Surrogate-model predictions

monoclinic HfO2, nearest-neighbour configuration of substitutional Ti on the Hf site and B occupying one Hf site
functional: ML-estimated HSE06
remark: shallow levels aren't counted
ε(0/-1) − E_V: 0.99 eV